Compound  Symmetry  Theory  Result
Ba3TiO5  P4/nmm  ML-HSE06  high-frequency dielectric constant 3.79
MgFeF5  P21/c  ML-HSE06  high-frequency dielectric constant 2.20
BaGaAlS$_{4}$  P4/nbm, No. 125  ML-r2SCAN and r2SCAN+rVV10  high-frequency dielectric constant 4.38
TlLuF6  R-3  ML-HSE06  high-frequency dielectric constant 2.25
Ag2BiO3  Pnn2  ML-r²SCAN  electronic dielectric permittivity ε$_{el}$ (r2SCAN meta-GGA) 8.4
Na$_{2}$AsSe$_{2}$S  C2/m, No. 12  ML-r2SCAN+U+rVV10 and HSE06  high-frequency dielectric constant 4.73
Ba(BrO$_{3}$)$_{2}$·H$_{2}$O  C2/c, No. 15  ML-r²SCAN  electronic dielectric permittivity ε$_{el}$ (r2SCAN meta-GGA) 2.90
BaSi3Se3S5  C2/m  ML-HSE06  high-frequency dielectric constant 4.59
Hg$_{2}$SeO$_{2}$F$_{2}$  P2/c, No. 13  ML-r2SCAN+rVV10 and HSE06  high-frequency dielectric constant 3.74
Lu$_{2}$NiO$_{4}$  P-1, No. 2  ML-r²SCAN  high-frequency dielectric constant 4.57
SrYBiSe$_{4}$  Cmmm, No. 65  ML-r²SCAN  electronic dielectric permittivity ε$_{el}$ (r2SCAN meta-GGA) 8.01
RbAsF$_{6}$  R-3m, No. 166  ML-HSE06  high-frequency dielectric constant 1.87
KBa$_{2}$ReO$_{6}$  Fm-3m, No. 225  ML-r²SCAN  high-frequency dielectric constant 4.08
KTiO(NO$_{3}$)$_{3}$  P2$_{1}$, No. 4  ML-HSE06, on the structure from r2SCAN  high-frequency dielectric constant 2.46
Hf3TiNb4O12N4  P1  ML-HSE06  high-frequency dielectric constant 6.06
CaBeS$_{2}$  P-43m, No. 215  ML-r²SCAN  electronic dielectric permittivity ε$_{el}$ (r2SCAN meta-GGA) 4.61